Ge2Te3S (space group No. 13) by ML-r2SCAN+rVV10 (remark: without LO-TO splitting) => highest optical phonon frequency at Γ 348 cm-1
PdSbS (space group No. 198) by ML-DFT-r2SCAN (remark: without LO-TO splitting) => highest optical phonon frequency at Γ 289 cm-1
AgAlTeS (space group No. 9) by ML-r2SCAN+rVV10 (remark: without LO-TO splitting) => highest optical phonon frequency at Γ 421 cm-1
AlCd2Si5N9 (space group No. 14) by ML-DFT-r2SCAN (remark: without LO-TO splitting) => highest optical phonon frequency at Γ 1060 cm-1
Y(SeO3)F (space group No. 11) by ML-DFT-r2SCAN (remark: without LO-TO splitting) => highest optical phonon frequency at Γ 879 cm-1
Mg5Hf3(OsN2)2N6 (space group No. 166) by ML-DFT-r2SCAN (remark: without LO-TO splitting) => highest optical phonon frequency at Γ 714 cm-1
Ba2ScHO3 (space group No. 12) by ML-DFT-r2SCAN (remark: without LO-TO splitting) => highest optical phonon frequency at Γ 964 cm-1
ZnMgTe2 (space group No. 156) by ML-r2SCAN+rVV10 (remark: without LO-TO splitting) => highest optical phonon frequency at Γ 266 cm-1
MnBi2S2O9 (space group No. 38) by ML-r2SCAN+U (remark: without LO-TO splitting) => highest optical phonon frequency at Γ 1139 cm-1
KMnI3 (space group No. 160) by ML-r2SCAN+rVV10 (remark: without LO-TO splitting) => highest optical phonon frequency at Γ 173 cm-1
Na2Li3C5N5 (space group No. 61) by ML-DFT-r2SCAN (remark: without LO-TO splitting) => highest optical phonon frequency at Γ 2290 cm-1
Rb2Li2B2O5 (space group Cmcm) by ML-DFT-r2SCAN (remark: without LO-TO splitting) => highest optical phonon frequency at Γ 1401 cm-1
Na6SiAg2Te2O10 (space group P321) by ML-DFT-r2SCAN (remark: without LO-TO splitting) => highest optical phonon frequency at Γ 888 cm-1
BaCu2O3 (space group Cmmm) by ML-DFT-r2SCAN (remark: without LO-TO splitting) => highest optical phonon frequency at Γ 580 cm-1
natrolite (Na2Al2Si3O10·2H2O) by ML-DFT-r2SCAN (remark: without LO-TO splitting) => highest optical phonon frequency at Γ 3722 cm-1
Na2Ni3TiO6 (space group C2/m) by ML-DFT-r2SCAN (remark: without LO-TO splitting) => highest optical phonon frequency at Γ 595 cm-1
Lu2BeS4 (space group No. 227) by ML-DFT-r2SCAN (remark: without LO-TO splitting) => highest optical phonon frequency at Γ 440 cm-1
CuRh4Au3Se8 (space group No. 147) by ML-DFT-r2SCAN (remark: without LO-TO splitting) => highest optical phonon frequency at Γ 264 cm-1
Hf2H8CaO6P2 (space group C2/c) by ML-r2SCAN+rVV10 (remark: without LO-TO splitting) => highest optical phonon frequency at Γ 3072 cm-1
CoCrP (space group No. 189) by ML-DFT-r2SCAN (remark: without LO-TO splitting) => highest optical phonon frequency at Γ 425 cm-1
PtSnS4 (space group No. 10) by ML-r2SCAN+rVV10 (remark: without LO-TO splitting) => highest optical phonon frequency at Γ 349 cm-1
K2C6ON8 (space group No. 5) by ML-r2SCANh (remark: without LO-TO splitting) => highest optical phonon frequency at Γ 2181 cm-1
Ra2NdTaO6 (space group Fm-3m) by ML-r2SCANh (remark: without LO-TO splitting) => highest optical phonon frequency at Γ 810 cm-1
AgAuGa2S4 (space group I-4) by ML-r2SCAN+rVV10 (remark: without LO-TO splitting) => highest optical phonon frequency at Γ 366 cm-1
CaPt2Ge2 (space group I4/mmm) by ML-DFT-r2SCAN (remark: without LO-TO splitting) => highest optical phonon frequency at Γ 234 cm-1
La2Mg3Ge6 (space group Cmcm) by ML-DFT-r2SCAN (remark: without LO-TO splitting) => highest optical phonon frequency at Γ 291 cm-1
Cs2P2S6 (space group No. 71) by ML-r2SCAN+rVV10 (remark: without LO-TO splitting) => highest optical phonon frequency at Γ 669 cm-1
NaTlNpCl6 (space group P-31c) by ML-r2SCAN+U+rVV10 (remark: without LO-TO splitting) => highest optical phonon frequency at Γ 298 cm-1
AlWO4F (space group C2/m) by ML-DFT-r2SCAN (remark: without LO-TO splitting) => highest optical phonon frequency at Γ 1058 cm-1
Li8FeGe10H8I10 (space group No. 1) by ML-DFT-r2SCAN (remark: without LO-TO splitting) => highest optical phonon frequency at Γ 1765 cm-1
Li3ScCl6 (space group No. 5) by ML-DFT-r2SCAN (remark: without LO-TO splitting) => highest optical phonon frequency at Γ 365 cm-1
KClO2 (space group No. 8) by ML-DFT-r2SCAN (remark: without LO-TO splitting) => highest optical phonon frequency at Γ 885 cm-1